Estimates for ideal, clean interfaces

Within estimated r2SCAN+rVV10, tetragonal ZrSiO4(100)/trigonal TiS2(0001) is found to have an interfacial work of separation of 0.31 J/m^2.

cubic HfRu(111)/hexagonal YSi2(11-20) was studied in estimated r2SCAN+rVV10, where its interfacial work of separation equals 3.9 J/m^2.